Estimates, from a fitted model

# ML-estimated band gap [eV]; ML-estimated formation enthalpy [eV/atom]; ML-estimated shear modulus [gigapascals]
tin selenide (SnSe3) 1.1 -0.36 15.4
Cu1.97Zn0.98Ge0.09Si0.93Se3.92Te0.08 [Pmn21, #31] 2.0 -0.50 28.5
lithium lanthanum selenide (LiLaSe2) 2.6 -2.0 24.2
molybdenum tungsten selenide (Mo0.4W0.6Se2) 1.6 -0.70 35.5
CsCe1.84Nd0.16Ag3Te5 1.0 -1.1 14.8
silver cadmium aluminum telluride (AgCd2AlTe4) [I-42m, #121] 1.6 -0.45 15.5
La0.92Nd0.08OBr 5.3 -3.4 32.8
nickel copper oxide (Ni0.97Cu0.03O) 3.5 -1.2 88
Zn6Hf3As4P4 0.57 -0.69 44.0
Al2InSb3 1.4 -0.22 27.3
Cu3Cd2In2.94Al0.06H8 1.8 0.12 19.9
RbMg0.4Zn0.6Sb 0.9 -0.53 15.8
ErTl9Te6 0.48 -0.46 14.3
Ca10O25P6 7.1 -3.3 47.3
strontium copper aluminum sulfide (SrCuAlS3) 3.1 -1.5 31.3
Na4Rb3B7O14 [P3121] 5.6 -2.5 19.5
Cs2Ag0.25K0.75BiBr6 2.3 -1.5 7.5
hafnium gallium silver sulfide (HfGaAgS4) 2.0 -1.1 24.2
RbSc(SO3)2 5.5 -2.2 19.1
Eu0.15Ga1.85O3 4.2 -2.3 79
platinum iridium fluoride (Pt0.8Ir0.2F2) 1.9 -1.2 21.1
Ca2NiOs0.98Ir0.02O6 [P21/c] 0.33 -2.1 59
Ni3V1.3Ta0.7O8 2.4 -2.0 64
potassium lithium vanadium fluoride (K2LiVF6) 3.5 -3.2 26.3
Mn0.96Ca0.04Sn9O20 3.6 -2.0 96
BaCu0.9Li0.1SbSe3 1.4 -1.0 18.8
zinc aluminum oxide (Zn0.99Al0.01O) 3.3 -1.8 44.8
TiH2F6 [Fm-3m, #225] 6.3 -2.7 12.0
CdIn4SeAs4 0.50 -0.36 25.1
Cd2SiGeP3.6As0.4 [I-4, #82] 2.0 -0.22 38.3
nickel tungsten gallium oxide (NiWGa2O6) [Fm-3m, #225] 2.3 -1.9 78
SbAg3Se3 1.6 -0.18 6.8